A fitted model's guesses for known or invented materials (not simulated directly).

crystal; symmetry; functional; states at Fermi level [per eV per atom]
Y2ReNi3; R-3m; ML-r²SCAN; 0.78